These calculated values have been blurred a little, so none is exact.

Within approximate DFT-r2SCAN, the ΔE_seg (In0.5Al0.5As bulk → interface) for the copper interstitial at the interface between In0.5Al0.5As and the In0.5Ga0.5As(001) substrate (1.44 × 10¹⁴ atoms per square centimeter) comes to about 0.0 eV.
The predicted upper bound to the energy barrier for 2D migration in the (1 0 0) plane for the tin–vacancy pair moving on the zirconium sublattice in monoclinic ZrO2 (#14, monoclinic, net charge -4), using approximate DFT-r2SCAN, is 2.4 eV.
Based on approximate DFT-HSE06, the metastable transition level ε(5-/6-) measured down from the CBM for a phosphorus–phosphorus defect pair (P_Si–P_Si) in β-Si3N4 (remark: P_Si–P_Si(-6) may not be converged; some electrons of P_Si–P_Si(-6) may be the host's own) is estimated at 1.1 eV.
In this work, the Q_d for Re migration by the vacancy mechanism in Co (P63/mmc, hcp, on Co's site, paired with a vacancy of Co) at the approximate DFT-r2SCAN level is about 2.62 eV.
Approximate DFT-r2SCAN puts the E_mig within the (0 0 1) plane for ruthenium diffusing interstitially in hexagonal BN (#194, hexagonal, singly positive, unpaired electrons: 1) (remark: If the spin changes on the way, to 3 unpaired electrons, the barrier in r2SCAN could be as low as 1.15 eV; If the spin changes on the way, to 3 unpaired electrons, the barrier in HSE06 could be as low as 1.23 eV) at about 1.65 eV.
Going by approximate r2SCAN+rVV10, the ideal work of separation (unrelaxed) for a VS2 contact to single-layer GaSe should be about 0.0 J/m2.
The entry for I-42d AgInSe2(101) on P63mc AlN(11-20) records the approximate r2SCAN+rVV10 with HSE06 band edges conduction band discontinuity ΔE_c (positive if higher in AgInSe2) as about -3.3 eV.
In approximate DFT-HSE06, the transition level ε(+/0) measured from the VBM associated with a calcium–calcium defect pair (Ca_Al–Ca_Al) in w-AlN is 0.53 eV.
Using approximate r2SCAN+rVV10 with HSE06 band edges, we find that the conduction band discontinuity ΔE_c (positive if higher in GaN) for Ag2MoO4(110) covered by cubic GaN(110) is about -0.6 eV.
For Sr on La's site next to Y on La's site in hexagonal La2O3 (P-3m1), the approximate DFT-HSE06 E_bind for neutral pair from neutral constituents (energy cost of separating the pair) is 0.1 eV.
With the approximate DFT-r2SCAN functional, the lowest obtained energy ΔE_min at 5.13 Å defect spacing and charge +1, measured from the closest-pair configuration for Al on In's site next to Si on In's site in bixbyite In2O3 (Ia-3) works out to about 0.44 eV.
